# Neural-network predictions for possibly hypothetical materials (not simulated directly)

With ML-r2SCAN, we obtain for AlIn2Sc (P4/mmm) a visible light transmittance of a 10 nm film of 13.7 %.

With ML-r2SCAN+rVV10, we obtain for ClCs2I3Mn (Immm) an energy offset of the second conduction band from the first of 0.31 eV.